{"compound": "NaLi₆Mg", "space_group": "P4/mmm", "method": "ML-HSE06 hybrid DFT", "estimated E_g [eV]": 0.00}
{"compound": "Sr5Li2La2SnTe4Se6", "space_group": "P-1", "method": "ML-HSE06 hybrid DFT", "estimated E_g [eV]": 2.07}
{"compound": "Ga2Ag2TeSe3O16", "space_group": "C2/m", "method": "ML-G0W0 with spin-orbit coupling", "estimated E_g [eV]": 3.55}
{"compound": "HfCa₂Fe₂Au₂As₄", "space_group": "Pm", "method": "ML-HSE06 hybrid DFT", "estimated E_g [eV]": 0.00}
{"compound": "Cu₂HgBiTe₂S₂", "space_group": "Pmmm", "method": "ML-HSE06 hybrid DFT", "estimated E_g [eV]": 0.00}
{"compound": "MgGa₆GeP₈", "space_group": "I-42m", "method": "ML-DD-RSH-CAM with spin-orbit coupling", "estimated E_g [eV]": 2.17}
{"compound": "BaPd₃S₄", "space_group": "Pm-3n", "method": "ML-HSE06 hybrid DFT", "estimated E_g [eV]": 0.00}
{"compound": "LuPaO₄", "space_group": "I4₁/amd", "method": "ML-HSE06 hybrid DFT", "estimated E_g [eV]": 4.47}
{"compound": "ScAl₄InAs₆", "space_group": "P-6c2", "method": "ML-GW (G₀W₀@r²SCAN)", "estimated E_g [eV]": 1.79}
{"compound": "In₂Si₃WO₁₂", "space_group": "P2", "method": "ML-HSE06 hybrid DFT", "estimated E_g [eV]": 4.55}
{"compound": "SiSnO₃", "space_group": "F-43m", "method": "ML-evGW0", "estimated E_g [eV]": 5.45}
{"compound": "ZnAlSiSb₃", "space_group": "Cm", "method": "ML-HSE06 hybrid DFT", "estimated E_g [eV]": 0.71}
{"compound": "Ag₅Sn₃", "space_group": "Cmcm", "method": "ML-HSE06 hybrid DFT", "estimated E_g [eV]": 0.00}
{"compound": "trizinc tellurate", "space_group": "R3", "method": "ML-HSE06 hybrid DFT", "estimated E_g [eV]": 3.22}
{"compound": "Rb₂BeCdTeO₆", "space_group": "C2/c", "method": "ML-HSE06 hybrid DFT", "estimated E_g [eV]": 3.78}
{"compound": "LaLuSe₂", "space_group": "R-3m", "method": "ML-HSE06 hybrid DFT", "estimated E_g [eV]": 0.00}
{"compound": "Sc3OSe6", "space_group": "P21/m", "method": "ML-HSE06 hybrid DFT", "estimated E_g [eV]": 0.00}
{"compound": "LaNiAs₂", "space_group": "P4/nmm", "method": "ML-HSE06 hybrid DFT", "estimated E_g [eV]": 0.00}
{"compound": "Tl₃LuZr₂(P₂S₆)₃", "space_group": "P2₁", "method": "ML-DD-r²SCANH with spin-orbit coupling", "estimated E_g [eV]": 3.07}
{"compound": "Rb2NaNpF6", "space_group": "Fm-3m", "method": "ML-HSE06 hybrid DFT", "estimated E_g [eV]": 3.01}
{"compound": "AlIn₂GaAg₄Se₈", "space_group": "I-4", "method": "ML-HSE06 hybrid DFT", "estimated E_g [eV]": 1.38}
{"compound": "LiTiAlMoS₅", "space_group": "P1", "method": "ML-HSE06 hybrid DFT", "estimated E_g [eV]": 1.21}
{"compound": "Mg₂PdO₄", "space_group": "Cmmm", "method": "ML-HSE06 hybrid DFT", "estimated E_g [eV]": 3.43}
{"compound": "KTaI₆", "space_group": "C2/c", "method": "an ML model of an optimally tuned hybrid with spin-orbit coupling", "estimated E_g [eV]": 1.85}